Neural-network predictions for possibly hypothetical materials (not calculations):

Ti₃PN₂(112̄0) [P6₃/mmc] by an ML model of the study of adsorption in HSE06 (starting from r2SCAN's structures) → HSE06 adsorption energy of O -1.76 eV
Er₂W₁₈Hg₃Cd(001) [P4mm] by ML-RPBE → OH adsorption energy (RPBE) 0.05 eV